Co10SnGeMoO16 (I-4m2) by ML-r²SCAN+U and HSE06 -> static dielectric constant 10.2
BaZn4O5 (P3m1), (10-12) surface by ML-r2SCAN -> surface energy 0.73 J/m2
single-layer BiOCl/Ti₃C₂Cl₂ interface by ML-r²SCAN+rVV10 with HSE06 band edges (remark: this method failed a lab check) -> electron barrier -0.02 eV
CuAl/ZnO(10-10) Schottky junction by ML-r2SCAN -> interface energy -1.97 J/m²
film of Sb(0001) on YF₃(010) (β-YF3 structure) by ML-r²SCAN+rVV10 (remark: this method failed a lab check) -> work of separation 0.21 J/m²
Bi₂SiS₅ (P2₁/c) by ML-r2SCAN -> electronic permittivity by r2SCAN 8.2
single-layer MoSi₂N₄/Ag(111) interface by ML-r²SCAN+rVV10 -> unrelaxed work of separation 0.45 J/m²
Re₃Ta/HfO₂ interface by ML-r2SCAN (remark: a learned potential made the glass; this method failed a lab check) -> effective work function 3.94 eV
Th2Zn9Si3Ir12Os4 (I4mm) by ML-PBEsol -> phonon-limited resistivity at 300 K 28.0 μΩ cm
film of CuZn(110) on LaOCl(001) (matlockite structure) by ML-r²SCAN+rVV10 with HSE06 band edges -> electron barrier 2.13 eV
WScPd₆ (P4/mmm) by ML-r2SCAN -> estimated band gap 0.00 eV
Hg₄SiO₄ (C2/m) by ML-r²SCAN+U -> mean linear thermal expansion at 300 K 11.2 ppm/K
Zn₃₅MnO₃₆ (P3m1) by ML-r²SCANh -> estimated band gap 1.43 eV
NbC₆As₄ (Cc), (010) facet by ML-r2SCAN -> ionization energy 4.97 eV
OsBe₁₂ (Ima2) by ML-r2SCAN -> shear modulus 151 GPa
alpha-dibismuth trimolybdenum dodecaoxide, tungsten substituting for molybdenum (W_{Mo}) by ML-HSE06 (remark: further charges may be stable) -> transition level above valence band (+1/0) 0.57 eV